Approximate values from a learned model for known or invented materials

Calculations on the interface of Ga₀.₅Al₀.₅N with Zn₀.₈₁₂₅Mg₀.₁₈₇₅O, coherently strained to (0001)-oriented ZnO with ML-HSE06 with spin–orbit coupling (remark: this method failed a lab check) yield a valence band lineup (Al₀.₅Ga₀.₅N measured from Mg₀.₁₈₇₅Zn₀.₈₁₂₅O) of -0.11 eV.
Calculations on In0.8125Ga0.1875As/Zn0.5Mg0.5Se on InP(001) with ML-HSE06 with spin–orbit coupling (remark: this method failed a lab check) yield a valence band lineup (In₀.₈₁₂₅Ga₀.₁₈₇₅As measured from Zn₀.₅Mg₀.₅Se) of 1.35 eV.
With ML-HSE06 with spin–orbit coupling, we obtain for the interface of Al₀.₉₃₇₅In₀.₀₆₂₅P with AlP₀.₁₈₇₅As₀.₈₁₂₅, coherently strained to (110)-oriented In₀.₂₅Ga₀.₇₅As (remark: this method failed a lab check) a valence band lineup (In₀.₀₆₂₅Al₀.₉₃₇₅P measured from AlAs₀.₈₁₂₅P₀.₁₈₇₅) of -0.24 eV.
Calculations on the interface of InP₀.₈₁₂₅As₀.₁₈₇₅ with AlSb₀.₉₃₇₅As₀.₀₆₂₅, coherently strained to (001)-oriented InP with ML-HSE06 with spin–orbit coupling (remark: this method failed a lab check) yield a valence band lineup (InAs₀.₁₈₇₅P₀.₈₁₂₅ measured from AlAs₀.₀₆₂₅Sb₀.₉₃₇₅) of -0.74 eV.
Calculations on the interface of In₀.₅Al₀.₁₂₅Ga₀.₃₇₅As with AlSb₀.₈₇₅As₀.₁₂₅, coherently strained to (001)-oriented InP with ML-HSE06 with spin–orbit coupling (remark: this method failed a lab check) yield a valence band lineup (In₀.₅Al₀.₁₂₅Ga₀.₃₇₅As measured from AlAs₀.₁₂₅Sb₀.₈₇₅) of -0.42 eV.
Calculations on InAs0.875P0.125/In0.8125Al0.1875P on GaAs(001) with ML-HSE06 with spin–orbit coupling (remark: this method failed a lab check) yield a valence band lineup (InAs₀.₈₇₅P₀.₁₂₅ measured from In₀.₈₁₂₅Al₀.₁₈₇₅P) of 0.74 eV.
Calculations on the interface of In₀.₈₁₂₅Al₀.₁₈₇₅As₀.₁₈₇₅Sb₀.₈₁₂₅ with Ga₀.₆₂₅Al₀.₃₇₅Sb, coherently strained to (001)-oriented InAs with ML-HSE06 with spin–orbit coupling (remark: this method failed a lab check) yield a valence band lineup (In₀.₈₁₂₅Al₀.₁₈₇₅As₀.₁₈₇₅Sb₀.₈₁₂₅ measured from Al₀.₃₇₅Ga₀.₆₂₅Sb) of 0.19 eV.
Calculations on In0.8125Ga0.1875As/InAs0.75Sb0.25 on In0.0625Ga0.9375Sb(001) with ML-HSE06 with spin–orbit coupling (remark: this method failed a lab check) yield a valence band lineup (In₀.₈₁₂₅Ga₀.₁₈₇₅As measured from InAs₀.₇₅Sb₀.₂₅) of -0.17 eV.
With ML-HSE06 with spin–orbit coupling, we obtain for the interface of Ga₀.₁₈₇₅In₀.₈₁₂₅As with AlSb, coherently strained to (110)-oriented InP (remark: this method failed a lab check) a valence band lineup (In₀.₈₁₂₅Ga₀.₁₈₇₅As measured from AlSb) of -0.38 eV.
Calculations on the interface of Ga₀.₁₈₇₅In₀.₈₁₂₅As with In₀.₈₇₅Ga₀.₁₂₅As₀.₁₈₇₅P₀.₈₁₂₅, coherently strained to (001)-oriented InAs with ML-HSE06 with spin–orbit coupling (remark: this method failed a lab check) yield a valence band lineup (In₀.₈₁₂₅Ga₀.₁₈₇₅As measured from In₀.₈₇₅Ga₀.₁₂₅As₀.₁₈₇₅P₀.₈₁₂₅) of 0.18 eV.
With ML-HSE06 with spin–orbit coupling, we obtain for Si0.15625Ge0.71875Sn0.125/Si0.78125Ge0.21875 on Si0.3125Ge0.6875(001) (remark: this method failed a lab check) a valence band lineup (Si₀.₁₅₆₂₅Ge₀.₇₁₈₇₅Sn₀.₁₂₅ measured from Si₀.₇₈₁₂₅Ge₀.₂₁₈₇₅) of 0.70 eV.
With ML-HSE06 with spin–orbit coupling, we obtain for the interface of In₀.₂₅Al₀.₃₇₅Ga₀.₃₇₅Sb with In₀.₈₇₅Al₀.₁₂₅As₀.₆₂₅Sb₀.₃₇₅, coherently strained to (001)-oriented AlSb (remark: this method failed a lab check) a valence band lineup (In₀.₂₅Al₀.₃₇₅Ga₀.₃₇₅Sb measured from In₀.₈₇₅Al₀.₁₂₅As₀.₆₂₅Sb₀.₃₇₅) of 0.21 eV.
With ML-HSE06 with spin–orbit coupling, we obtain for the interface of AlSb₀.₃₇₅As₀.₆₂₅ with Mg₀.₆₈₇₅Zn₀.₃₁₂₅Se, coherently strained to (110)-oriented InP (remark: this method failed a lab check) a valence band lineup (AlAs₀.₆₂₅Sb₀.₃₇₅ measured from Zn₀.₃₁₂₅Mg₀.₆₈₇₅Se) of 1.71 eV.
Calculations on the interface of Cd₀.₃₁₂₅Zn₀.₆₈₇₅Se with ZnSe, coherently strained to (001)-oriented Zn₀.₈₇₅Cd₀.₁₂₅Se with ML-HSE06 with spin–orbit coupling (remark: this method failed a lab check) yield a valence band lineup (Zn₀.₆₈₇₅Cd₀.₃₁₂₅Se measured from ZnSe) of 0.04 eV.
Calculations on the interface of Sn₀.₁₂₅Ge₀.₈₇₅ with Si₀.₃₇₅Ge₀.₅Sn₀.₁₂₅, coherently strained to (110)-oriented Si with ML-HSE06 with spin–orbit coupling (remark: this method failed a lab check) yield a valence band lineup (Ge₀.₈₇₅Sn₀.₁₂₅ measured from Si₀.₃₇₅Ge₀.₅Sn₀.₁₂₅) of 0.37 eV.
With ML-HSE06 with spin–orbit coupling, we obtain for the interface of Ga₀.₃₁₂₅Al₀.₆₈₇₅As with Zn₀.₂₅Mg₀.₇₅S₀.₃₇₅Se₀.₆₂₅, coherently strained to (001)-oriented Zn₀.₇₅Cd₀.₂₅Se (remark: this method failed a lab check) a valence band lineup (Al₀.₆₈₇₅Ga₀.₃₁₂₅As measured from Zn₀.₂₅Mg₀.₇₅S₀.₃₇₅Se₀.₆₂₅) of 1.57 eV.
Calculations on the interface of Mg₀.₃₁₂₅Hg₀.₆₈₇₅Te with Mg₀.₈₁₂₅Zn₀.₁₈₇₅Te, coherently strained to (001)-oriented Zn₀.₁₂₅Cd₀.₈₇₅Te with ML-HSE06 with spin–orbit coupling (remark: this method failed a lab check) yield a valence band lineup (Hg₀.₆₈₇₅Mg₀.₃₁₂₅Te measured from Zn₀.₁₈₇₅Mg₀.₈₁₂₅Te) of 0.68 eV.
With ML-HSE06 with spin–orbit coupling, we obtain for GaAs0.875P0.125/MgS0.875Te0.125 on Ge(001) (remark: this method failed a lab check) a valence band lineup (GaAs₀.₈₇₅P₀.₁₂₅ measured from MgS₀.₈₇₅Te₀.₁₂₅) of 1.57 eV.
With ML-HSE06 with spin–orbit coupling, we obtain for the interface of GaSb₀.₇₅As₀.₂₅ with Al₀.₁₂₅Ga₀.₈₇₅As₀.₁₂₅P₀.₈₇₅, coherently strained to (001)-oriented InP (remark: this method failed a lab check) a valence band lineup (GaAs₀.₂₅Sb₀.₇₅ measured from Al₀.₁₂₅Ga₀.₈₇₅As₀.₁₂₅P₀.₈₇₅) of 0.71 eV.
With ML-HSE06 with spin–orbit coupling, we obtain for Hg0.4375Cd0.25Mg0.3125Te/Cd0.125Mg0.875Te on CdTe(001) (remark: this method failed a lab check) a valence band lineup (Hg₀.₄₃₇₅Cd₀.₂₅Mg₀.₃₁₂₅Te measured from Cd₀.₁₂₅Mg₀.₈₇₅Te) of 0.60 eV.
With ML-HSE06 with spin–orbit coupling, we obtain for the interface of Cd₀.₃₇₅Zn₀.₆₂₅Se with Cd₀.₁₈₇₅Zn₀.₈₁₂₅Se, coherently strained to (001)-oriented GaAs (remark: this method failed a lab check) a valence band lineup (Zn₀.₆₂₅Cd₀.₃₇₅Se measured from Zn₀.₈₁₂₅Cd₀.₁₈₇₅Se) of 0.05 eV.
Calculations on the interface of GaSb₀.₇₅As₀.₂₅ with In₀.₈₁₂₅Ga₀.₁₈₇₅As₀.₇₅Sb₀.₂₅, coherently strained to (001)-oriented GaAs₀.₉₃₇₅Sb₀.₀₆₂₅ with ML-HSE06 with spin–orbit coupling (remark: this method failed a lab check) yield a valence band lineup (GaAs₀.₂₅Sb₀.₇₅ measured from In₀.₈₁₂₅Ga₀.₁₈₇₅As₀.₇₅Sb₀.₂₅) of 0.24 eV.
With ML-HSE06 with spin–orbit coupling, we obtain for the interface of AlAs with Ga₀.₅In₀.₅As, coherently strained to (001)-oriented GaAs (remark: this method failed a lab check) a valence band lineup (AlAs measured from In₀.₅Ga₀.₅As) of -0.75 eV.
Calculations on the interface of Ga₀.₄₃₇₅Al₀.₅₆₂₅As with In₀.₃₇₅Ga₀.₆₂₅As₀.₃₇₅P₀.₆₂₅, coherently strained to (110)-oriented GaAs with ML-HSE06 with spin–orbit coupling (remark: this method failed a lab check) yield a valence band lineup (Al₀.₅₆₂₅Ga₀.₄₃₇₅As measured from In₀.₃₇₅Ga₀.₆₂₅As₀.₃₇₅P₀.₆₂₅) of -0.10 eV.